Rough figures, taken from calculations and perturbed at random.

Using approximate HSE06, we find that the double acceptor level (-1/-2) below Ec for the vacancy–beryllium complex (V_B–Be_B) in cubic BAs (F-43m, #216) is about 0.64 eV.
Q: What is the approximate r2SCAN energy change on moving the impurity from bulk silicon to the interface for selenium substituted for germanium or silicon at the interface of Ge grown on Si(111) (1.95×10¹⁴ cm⁻²)? A: about 0.02 eV.
Evaluating the unrelaxed W_sep for phosphorene monolayer/TiN(100) with approximate r2SCAN+rVV10 gives 1.02 J m-2.
The metastable donor level (+1/0) above Ev that approximate HSE06 assigns to a silicon atom occupying a lanthanum lattice site (Si_La) in A-La2O3 is 4.6 eV.
As for Ge_i migration in AlAs (net charge 0), the migration barrier in all three dimensions with approximate HSE06 comes out at about 0.11 eV.
This section concerns α-SrTa2O6(100)/perovskite GdScO3(100) (remark: 4f levels left out), whose band offset CBM(SrTa2O6) − CBM(GdScO3) in approximate r2SCAN+rVV10 with HSE06 band edges is -2.10 eV.
What does approximate r2SCAN+rVV10 with HSE06 band edges give for the band offset VBM(Mo0.25W0.75Se2) − VBM(WTeSe) of a WTeSe/Mo0.25W0.75Se2 van der Waals heterostructure (remark: this method failed a lab check: barrier for holes)? 0.2 eV.
The approximate r2SCAN functional places the intergranular segregation free energy for Cr solute in Ru at 450 K at about -0.2 eV.
As for MoSTe on MoTeSe, the band offset CBM(MoSTe) − CBM(MoTeSe) with approximate r2SCAN+rVV10 with HSE06 band edges comes out at about 1.03 eV.
Approximate HSE06 predicts the pair binding energy for neutral defects (positive = bound) for the indium–aluminum complex (In_Hf–Al_Hf) in monoclinic HfO2 (remark: the host may rearrange around Al_Hf–In_Hf(0)) to be 2.0 eV.
Approximate HSE06 + SOC electron barrier height shift for the B dopant occupying the Ge position surrounded by 4 Ti and 3 Si within amorphous Ti0.33(Si,Ge)0.67 in contact with Si0.5Ge0.5 (site 4 of sample 2): 0.13 eV.
Entry for orthorhombic BaBr2(100)/InSe(0001) (P63/mmc): approximate r2SCAN+rVV10 with HSE06 band edges band offset CBM(BaBr2) − CBM(InSe) = 2.43 eV.
With approximate r2SCAN, the impurity segregation energy (interface minus bulk In0.25Ga0.75As) for substitutional Cd on the Ga or In site at the In0.25Ga0.75As/GaAs(001) heterointerface (1.56×10¹⁴ cm⁻²) is 0.03 eV.
Note that the approximate r2SCAN+rVV10 with HSE06 band edges band offset CBM(PbI2) − CBM(WSi2N4) for a PbI2/WSi2N4 van der Waals heterostructure is -1.0 eV.
At the approximate r2SCAN level, the segregation energy per defect for a Σ19(331) grain boundary in Cu (structure 2) with O at interstitial site 1 is about -1.0 eV.
Our approximate HSE06 estimate of the impurity segregation energy (interface minus bulk Si0.75Ge0.25) for Tl in place of Ge or Si at the interface of Si0.75Ge0.25 on Si(001) (1.69×10¹⁴ per cm²) (remark: the alloy is an ordered stand-in) is 0.01 eV.
